ML estimates for known or invented materials (not first-principles results):

According to ML-r2SCAN, α-FeSi2 on ZnO(10-10) has an interfacial energy γ of -0.36 J/m^2.
According to ML-r2SCAN, a film of Sr on F-terminated diamond(001) has an interfacial energy γ of -4.03 J/m^2.
According to ML-r2SCAN, a film of ScGa2 on c-BN(110) has an interfacial energy γ of 2.89 J/m^2.
According to ML-r2SCAN, a film of Yb3Ge5 on GaN(000-1) has an interfacial energy γ of 1.50 J/m^2.
At the ML-r2SCAN level, a film of Rh2Si on InGaP2(110) shows an interfacial energy γ of 0.68 J/m^2.
At the ML-r2SCAN level, a film of WIr3 on Ge(110) shows an interfacial energy γ of 1.08 J/m^2.
At the ML-r2SCAN level, a film of LaOs2 on Cd2SeTe(110) shows an interfacial energy γ of -1.09 J/m^2.
According to ML-r2SCAN, ScGe on Si(001), with segregated Ga has an interfacial energy γ of 0.64 J/m^2.
According to ML-r2SCAN, a film of TiRu on Si(111), with segregated Sb has an interfacial energy γ of 0.94 J/m^2.
According to ML-r2SCAN, a film of PdZn on 4H-SiC(0001) has an interfacial energy γ of 1.71 J/m^2.
At the ML-r2SCAN level, a film of Zr3Co on AlGaAs2(001) shows an interfacial energy γ of -0.49 J/m^2.
According to ML-r2SCAN, a film of NbAu2 on 3C-SiC(001) has an interfacial energy γ of 1.74 J/m^2.
According to ML-r2SCAN, a film of Mo3Si on GaAs(110) has an interfacial energy γ of 1.59 J/m^2.
According to ML-r2SCAN, a film of Mg on 3C-SiC(110) has an interfacial energy γ of 1.70 J/m^2.
According to ML-r2SCAN, a film of ZrZn2 on Ga2AsP(001) has an interfacial energy γ of 0.06 J/m^2.
According to ML-r2SCAN, a film of Fe3Pt on 3C-SiC(001) has an interfacial energy γ of 2.19 J/m^2.